{"compound": "amorphous S89Sr11 oxynitride with 35% N", "method": "an ML model of a learned potential", "volumetric mass density [g/cc]": 3.28}
{"compound": "Zr3Sn4Mo2", "space_group": "P-62m", "method": "ML-r2SCAN", "E_form [eV/atom]": -0.26}
{"compound": "RuSb", "space_group": "Cmcm, orthorhombic", "method": "ML-HSE06", "predicted energy band gap [eV]": 0.00}
{"compound": "Y₃Co₂Te₂", "space_group": "P3̄m1, trigonal", "method": "ML-r2SCAN", "shear modulus G [GPa]": 36.9}
{"compound": "HfAl₃/β-Ga₂O₃(001) interface", "method": "ML-r2SCAN", "interfacial energy γ [J m-2]": -1.90}
{"compound": "Ga3Hf on amorphous HfO2", "method": "ML-r2SCAN", "remark": "a learned potential made the glass", "unrelaxed W_ad [J m-2]": 1.20}
{"compound": "Ge/AlP0.625Sb0.375 on In0.0625Ga0.9375As(001)", "method": "ML-HSE06+SOC", "remark": "this method failed a lab check", "VBM of Ge relative to AlP₀.₆₂₅Sb₀.₃₇₅ [eV]": 0.74}
{"compound": "Ba₂HfO₄", "space_group": "Pbam, orthorhombic", "method": "ML-HSE06", "clamped-ion dielectric permittivity ε(∞)": 3.81}
{"compound": "CaGa₂Te₂S₂(011̄2)", "space_group": "R3̄m, rhombohedral", "system": "from the bulk band edges", "method": "ML-HSE06", "ionisation energy [eV]": 5.91}
{"compound": "TiFeZn₂", "space_group": "P2₁/m, monoclinic", "method": "ML-r2SCAN", "shear modulus G [GPa]": 45.5}
{"compound": "ScMnCr₄Ag₂", "space_group": "P4/mmm, tetragonal", "method": "ML-PBEsol", "bulk modulus B_0 [GPa]": 130}
{"compound": "Sb(0001)/SnO₂(110) stack", "method": "ML-r2SCAN+rVV10", "remark": "this method failed a lab check", "work of interfacial separation per unit area [J m-2]": 0.68}
{"compound": "C₂₀H₂₀CdN₂O₈", "space_group": "P1̄, triclinic", "method": "ML-r2SCAN+rVV10", "m_e* [m_0]": 8.4}
{"compound": "monolayer BiOI on CoSi2(111)", "method": "ML-r2SCAN+rVV10 with HSE06 band edges", "remark": "this method failed a lab check", "n-type Schottky barrier height [eV]": 0.06}
{"compound": "Sc₆PtAs₂", "space_group": "P4̄m2, tetragonal", "method": "ML-r2SCAN", "plasma energy [eV]": 1.62}
{"compound": "lithium metathioborate (LiBS₂)", "space_group": "P2₁/c, monoclinic", "system": "(101) face", "method": "ML-r2SCAN+rVV10", "ionisation energy [eV]": 6.01}